Surrogate-model predictions for possibly hypothetical materials (not first-principles results):

[ML-r2SCAN+rVV10 with HSE06 band edges] film of Pb(100) (Fm-3m) on Cu2CdGeTe4(103) (I-42m), fit 2 (remark: this method failed a lab check): n-type barrier height = 0.3 eV